# Approximate values from a learned model for real and hypothetical materials (not first-principles results)

ML-r2SCAN with HSE06 band edges run on Sr2InNbO6 (space group P21/c), Mg on In's site (remark: further charges may be stable) finished: trap level E_t − E_v (0/-) = 0.93 eV
ML-r2SCAN with HSE06 band edges run on HfTeS (space group No. 198), niobium incorporated on the hafnium sublattice (Nb_Hf) (remark: further charges may be stable) finished: trap level E_t − E_v (0/-) = 0.89 eV
ML-r2SCAN+rVV10 with HSE06 band edges run on C7H2ClF3O2 (space group P21/c), Cl vacancy (remark: further charges may be stable) finished: trap level E_t − E_v (0/-) = 3.33 eV
ML-HSE06 run on In2Ag5Sb3SeS9 (space group Cc), Se vacancy (remark: further charges may be stable) finished: trap level E_t − E_v (0/-) = 1.49 eV
ML-HSE06 run on AlSiAs3 (space group No. 62), silicon vacancy (V_Si) (remark: further charges may be stable) finished: trap level E_t − E_v (0/-) = 0.25 eV
ML-DD-RSH-CAM run on La2MgGeO6 (space group R-3), N on O's site (remark: further charges may be stable) finished: trap level E_t − E_v (0/-) = 2.91 eV
ML-DD-RSH-CAM run on Mg3V2O8 (space group R-3m), Li on Mg's site (remark: further charges may be stable) finished: trap level E_t − E_v (0/-) = 1.87 eV
ML-r2SCAN with HSE06 band edges run on Li2Ti5Mo3WO23 (space group Pnma), interstitial O (remark: further charges may be stable) finished: trap level E_t − E_v (0/-) = 2.52 eV
ML-r2SCAN with HSE06 band edges run on Cs4La3YSe8 (space group No. 12), calcium incorporated on the cesium sublattice (Ca_Cs) (remark: further charges may be stable) finished: trap level E_t − E_v (0/-) = 2.97 eV
ML-r2SCAN with HSE06 band edges run on Sr2Mg2GeSi (space group No. 99), strontium vacancy (V_Sr) (remark: further charges may be stable) finished: trap level E_t − E_v (0/-) = 0.00 eV
ML-DD-RSH-CAM run on TeAl2Sb2O7 (space group No. 155), oxygen vacancy (V_O) (remark: further charges may be stable) finished: trap level E_t − E_v (0/-) = 4.58 eV
ML-r2SCAN with HSE06 band edges run on Ag3O2Si3P6 (space group No. 217), silver vacancy (V_Ag) (remark: further charges may be stable) finished: trap level E_t − E_v (0/-) = 0.07 eV
ML-DD-RSH-CAM run on Ca2TiO4 (space group No. 62), interstitial calcium (Ca_i) (remark: further charges may be stable) finished: trap level E_t − E_v (0/-) = 7.23 eV
ML-HSE06 run on SbAsTe2Se (space group R3m), Sb vacancy (remark: further charges may be stable) finished: trap level E_t − E_v (0/-) = 0.00 eV
ML-r2SCAN with HSE06 band edges run on CuAlO2 (space group No. 166), magnesium incorporated on the copper sublattice (Mg_Cu) (remark: further charges may be stable) finished: trap level E_t − E_v (0/-) = 3.23 eV
ML-DD-RSH-CAM run on AgCaPO4 (space group No. 14), interstitial silver (Ag_i) (remark: further charges may be stable) finished: trap level E_t − E_v (0/-) = 4.93 eV
ML-DD-RSH-CAM run on CuAl2SbO6 (space group P63/mcm), O vacancy (remark: further charges may be stable) finished: trap level E_t − E_v (0/-) = 3.58 eV
ML-HSE06 run on CuPdW2O8 (space group No. 15), nitrogen incorporated on the oxygen sublattice (N_O) (remark: further charges may be stable) finished: trap level E_t − E_v (0/-) = 0.96 eV
ML-r2SCAN with HSE06 band edges run on RhSbTe (space group No. 198), rhodium vacancy (V_Rh) (remark: further charges may be stable) finished: trap level E_t − E_v (0/-) = 0.40 eV
ML-HSE06 run on LiCN5H2 (space group No. 14), interstitial nitrogen (N_i) (remark: further charges may be stable) finished: trap level E_t − E_v (0/-) = 2.97 eV
ML-r2SCAN+rVV10 with HSE06 band edges run on GaS (space group P63/mmc), N on S's site (remark: further charges may be stable) finished: trap level E_t − E_v (0/-) = 0.58 eV
ML-HSE06 run on BiOF (space group No. 91), tellurium incorporated on the fluorine sublattice (Te_F) (remark: further charges may be stable) finished: trap level E_t − E_v (0/-) = 2.00 eV
ML-HSE06 run on β-BeO, lithium incorporated on the beryllium sublattice (Li_Be) (remark: further charges may be stable) finished: trap level E_t − E_v (0/-) = 0.91 eV
ML-HSE06 run on Cu2CdSnTeSe3 (space group No. 8), nitrogen incorporated on the tellurium sublattice (N_Te) (remark: further charges may be stable) finished: trap level E_t − E_v (0/-) = 0.03 eV